Estimates, from a fitted model

# ML-estimated Debye temperature [kelvin]; ML-estimated Young's modulus [GPa]; ML-estimated highest optical phonon frequency [cm⁻¹]; ML-estimated melting point [K]; ML-estimated volume per atom V₀ [Å³ per atom]
OCo₁₀Cr₂ 462 237 368 1503 11.05
SrIn6O7 299 95 575 1479 16.46
LiIn₂Ir₀.₉₇Rh₀.₀₃ 254 112 335 1439 16.68
BaZrS₀.₃Se₂.₇ 229 72 316 1675 27.4
InFeAsO 266 87 481 1363 16.64
CaCeW2 177 84 259 1521 23.4
Hf₄As₂S 271 170 343 2279 18.73
TiFe2S 471 217 379 1720 12.51
Cs₃Fe₃La₄S₁₂ 219 46.8 386 1455 27.6
Ce₃Al₃Bi₄ 191 76 294 1448 28.5
Au₂Ni₁₇ 388 203 283 1598 11.56
Fe₂.₉₂Ge₁.₀₂Te₁.₉₆O₀.₀₄ 208 61 316 1106 18.77
NaV6Te7 207 61 266 1474 23.1
Ba₀.₈₅Ni₀.₈Ir₃.₂In₁₂ 215 102 215 1150 22.5
Sr2WN3 308 105 924 1841 17.26
TaAlRe 381 322 389 2436 15.48
BaMn₂In₂ 203 59 196 1227 26.1
HfAlIr2 306 263 278 2521 15.46
GePd₂Se 214 85 241 999 17.15
CaZnBi 198 60 211 1171 26.8
Ho2Ni1.78In0.96Si0.04 257 106 243 1353 20.2
In₄IrSr 221 91 186 1212 23.8
BaMn₂Pt₉ 245 200 225 1808 16.65
ErPOs 306 204 363 2311 17.21